These calculated values have been blurred a little, so none is exact

monoclinic HfO2, Ca_Hf-Li_i pair by approximate HSE06 (remark: the host may rearrange around Ca_Hf–Li_i(+1); the host may rearrange around Ca_Hf(0)) → binding energy (Fermi level at the host's own trapped hole's level) 0.39 eV